Machine-learning estimates for known or invented materials (not simulated directly)

When the In0.4375Al0.1875Ga0.375P/MgS1−xSex (x = 0.5) interface on a (001) GaAs substrate is calculated with ML-HSE06+SOC (remark: this method failed a lab check), the conduction band step from In0.4375Al0.1875Ga0.375P to MgS0.5Se0.5 is 0.14 eV. When the Ge1−xSnx (x = 0.0625)/Si1−xGex (x = 0.15625) interface on a (110) Ge0.9Sn0.1 substrate is calculated with ML-HSE06+SOC (remark: this method failed a lab check), the conduction band step from Ge0.9375Sn0.0625 to Si0.84375Ge0.15625 is -0.19 eV. When the ZnxCd1−xSe (x = 0.4375)/AlxGa1−xSb (x = 0.625) interface on a (110) GaAs0.3125Sb0.6875 substrate is calculated with ML-HSE06+SOC (remark: this method failed a lab check), the conduction band step from Zn0.4375Cd0.5625Se to Al0.625Ga0.375Sb is 0.86 eV. When the AlxGa1−xAs (x = 0.25)/AlP1−xSbx (x = 0.625) interface on a (001) GaAs substrate is calculated with ML-HSE06+SOC (remark: this method failed a lab check), the conduction band step from Al0.25Ga0.75As to AlP0.375Sb0.625 is -0.24 eV. When the Al0.8125Ga0.1875As0.125Sb0.875/AlxGa1−xSb (x = 0.875) interface on a (110) AlSb substrate is calculated with ML-HSE06+SOC (remark: this method failed a lab check), the conduction band step from Al0.8125Ga0.1875As0.125Sb0.875 to Al0.875Ga0.125Sb is 0.07 eV. When the Al0.875Ga0.125As0.625P0.375/zinc sulfide interface on a (001) GaAs substrate is calculated with ML-HSE06+SOC (remark: this method failed a lab check), the conduction band step from Al0.875Ga0.125As0.625P0.375 to ZnS is 0.03 eV. We ran ML-HSE06+SOC on the aluminum antimonide/AlxGa1−xSb (x = 0.125) interface on a (001) InP substrate (remark: this method failed a lab check) and found that its conduction band step from AlSb to Al0.125Ga0.875Sb is 0.07 eV. We ran ML-HSE06+SOC on the In0.1875Al0.125Ga0.6875As/Al0.9375Ga0.0625As0.9375Sb0.0625 interface on a (110) GaP substrate (remark: this method failed a lab check) and found that its conduction band step from In0.1875Al0.125Ga0.6875As to Al0.9375Ga0.0625As0.9375Sb0.0625 is -0.23 eV. We ran ML-HSE06+SOC on the In0.4375Al0.4375Ga0.125As0.0625Sb0.9375/indium arsenide interface on a (110) InP substrate (remark: this method failed a lab check) and found that its conduction band step from In0.4375Al0.4375Ga0.125As0.0625Sb0.9375 to InAs is -0.75 eV. When the In0.5Ga0.5As0.3125P0.6875/In0.625Al0.25Ga0.125As0.25P0.75 interface on a (001) InP substrate is calculated with ML-HSE06+SOC (remark: this method failed a lab check), the conduction band step from In0.5Ga0.5As0.3125P0.6875 to In0.625Al0.25Ga0.125As0.25P0.75 is 0.19 eV. When the In0.1875Ga0.8125As0.6875P0.3125/In0.25Ga0.75As0.5Sb0.5 interface on a (001) GaAs substrate is calculated with ML-HSE06+SOC (remark: this method failed a lab check), the conduction band step from In0.1875Ga0.8125As0.6875P0.3125 to In0.25Ga0.75As0.5Sb0.5 is 0.02 eV. When the In0.125Al0.0625Ga0.8125As/MgS0.8125Se0.125Te0.0625 interface on a (110) GaAs substrate is calculated with ML-HSE06+SOC (remark: this method failed a lab check), the conduction band step from In0.125Al0.0625Ga0.8125As to MgS0.8125Se0.125Te0.0625 is 0.52 eV. When the GaAs1−xSbx (x = 0.9375)/InAs1−xPx (x = 0.625) interface on a (001) AlAs0.55Sb0.45 substrate is calculated with ML-HSE06+SOC (remark: this method failed a lab check), the conduction band step from GaAs0.0625Sb0.9375 to InAs0.375P0.625 is -0.67 eV. We ran ML-HSE06+SOC on the GaAs1−xSbx (x = 0.8125)/AlxGa1−xSb (x = 0.125) interface on a (001) Al0.375Ga0.625Sb substrate (remark: this method failed a lab check) and found that its conduction band step from GaAs0.1875Sb0.8125 to Al0.125Ga0.875Sb is 0.32 eV. We ran ML-HSE06+SOC on the Zn0.4375Cd0.5625S0.5625Te0.4375/Hg0.1875Zn0.8125Se0.625Te0.375 interface on a (110) InP substrate (remark: this method failed a lab check) and found that its conduction band step from Zn0.4375Cd0.5625S0.5625Te0.4375 to Hg0.1875Zn0.8125Se0.625Te0.375 is -0.05 eV. When the InxGa1−xP (x = 0.5)/In0.0625Al0.1875Ga0.75As0.8125Sb0.1875 interface on a (001) GaAs substrate is calculated with ML-HSE06+SOC (remark: this method failed a lab check), the conduction band step from In0.5Ga0.5P to In0.0625Al0.1875Ga0.75As0.8125Sb0.1875 is -0.05 eV. When the GaAs1−xSbx (x = 0.75)/indium phosphide interface on a (001) In0.375Al0.625As substrate is calculated with ML-HSE06+SOC (remark: this method failed a lab check), the conduction band step from GaAs0.25Sb0.75 to InP is -0.37 eV. We ran ML-HSE06+SOC on the In0.9375Al0.0625As0.875Sb0.125/AlxGa1−xSb (x = 0.125) interface on a (001) InP substrate (remark: this method failed a lab check) and found that its conduction band step from In0.9375Al0.0625As0.875Sb0.125 to Al0.125Ga0.875Sb is 0.97 eV. We ran ML-HSE06+SOC on In0.5Al0.5As0.375P0.625/In0.75Al0.25As on InP(110) (remark: this method failed a lab check) and found that its conduction band step from In0.5Al0.5As0.375P0.625 to In0.75Al0.25As is -0.42 eV. We ran ML-HSE06+SOC on In0.375Ga0.625As0.3125P0.6875/Al0.875Ga0.125As0.875Sb0.125 on GaP(001) (remark: this method failed a lab check) and found that its conduction band step from In0.375Ga0.625As0.3125P0.6875 to Al0.875Ga0.125As0.875Sb0.125 is -0.36 eV. We ran ML-HSE06+SOC on the aluminum antimonide/HgxCd1−xS (x = 0.3125) interface on a (001) GaSb substrate (remark: this method failed a lab check) and found that its conduction band step from AlSb to Hg0.3125Cd0.6875S is -1.40 eV. We ran ML-HSE06+SOC on the ZnxMg1−xSe (x = 0.875)/AlxGa1−xAs (x = 0.3125) interface on a (110) Ge substrate (remark: this method failed a lab check) and found that its conduction band step from Zn0.875Mg0.125Se to Al0.3125Ga0.6875As is 0.21 eV. We ran ML-HSE06+SOC on the MgxZn1−xO (x = 0.25)/CdxZn1−xO (x = 0.25) interface on a (0001) GaN substrate (remark: this method failed a lab check) and found that its conduction band step from Mg0.25Zn0.75O to Cd0.25Zn0.75O is -0.91 eV. When the In0.5Al0.1875Ga0.3125Sb/InxAl1−xSb (x = 0.875) interface on a (001) CdTe substrate is calculated with ML-HSE06+SOC (remark: this method failed a lab check), the conduction band step from In0.5Al0.1875Ga0.3125Sb to In0.875Al0.125Sb is -0.01 eV. When the gallium nitride/In0.1875Al0.125Ga0.6875N interface on a (0001) InP substrate is calculated with ML-HSE06+SOC (remark: this method failed a lab check), the conduction band step from GaN to In0.1875Al0.125Ga0.6875N is -0.19 eV. We ran ML-HSE06+SOC on the In0.1875Ga0.8125As0.25Sb0.75/gallium antimonide interface on a (001) InAs substrate (remark: this method failed a lab check) and found that its conduction band step from In0.1875Ga0.8125As0.25Sb0.75 to GaSb is 0.35 eV. We ran ML-HSE06+SOC on the In0.3125Ga0.6875As0.3125Sb0.6875/AlAs1−xSbx (x = 0.8125) interface on a (001) InP substrate (remark: this method failed a lab check) and found that its conduction band step from In0.3125Ga0.6875As0.3125Sb0.6875 to AlAs0.1875Sb0.8125 is 0.39 eV. When the ZnSe1−xTex (x = 0.125)/AlxGa1−xAs (x = 0.5) interface on a (001) GaAs substrate is calculated with ML-HSE06+SOC (remark: this method failed a lab check), the conduction band step from ZnSe0.875Te0.125 to Al0.5Ga0.5As is 0.34 eV. When the indium arsenide/InxAl1−xSb (x = 0.0625) interface on a (110) InAs substrate is calculated with ML-HSE06+SOC (remark: this method failed a lab check), the conduction band step from InAs to In0.0625Al0.9375Sb is 1.31 eV. We ran ML-HSE06+SOC on In0.125Al0.8125Ga0.0625As/In0.8125Al0.1875As0.0625P0.9375 on GaAs(001) (remark: this method failed a lab check) and found that its conduction band step from In0.125Al0.8125Ga0.0625As to In0.8125Al0.1875As0.0625P0.9375 is -0.13 eV. When the Ge1−xSnx (x = 0.09375)/indium phosphide interface on a (110) InAs substrate is calculated with ML-HSE06+SOC (remark: this method failed a lab check), the conduction band step from Ge0.90625Sn0.09375 to InP is 0.47 eV. We ran ML-HSE06+SOC on InAs0.6875P0.3125/Al0.4375Ga0.5625Sb on InP(001) (remark: this method failed a lab check) and found that its conduction band step from InAs0.6875P0.3125 to Al0.4375Ga0.5625Sb is 0.92 eV.